Surrogate-model predictions

* cubic SrTl(100) on tetragonal WB(112): estimated r2SCAN+rVV10 work of interfacial separation 2.2 J/m2
* orthorhombic IrSi(011) on tetragonal Pd4Se(100): estimated r2SCAN+rVV10 work of interfacial separation 3.6 J/m2
* MoSi2-type TaNi2(001) on body-centered tetragonal In(001): estimated r2SCAN+rVV10 work of interfacial separation 2.7 J/m2
* MoN(10−11) covered by Ba(110): estimated r2SCAN+rVV10 (remark: this method has passed no lab check, and failed one on pairs that react) work of separation (WoS) 2 J/m2
* cubic Ir(100) on tetragonal YB4(100): estimated r2SCAN+rVV10 work of interfacial separation 3.8 J/m2
* Cmcm ZrSi2(010) on Im-3m K(100): estimated r2SCAN+rVV10 work of interfacial separation 1.3 J/m2
* fcc Ag(111) on cubic TiRu(111): estimated r2SCAN+rVV10 work of interfacial separation 2.8 J/m2
* orthorhombic PtGe2(101) on bcc W(110): estimated r2SCAN+rVV10 work of interfacial separation 3.6 J/m2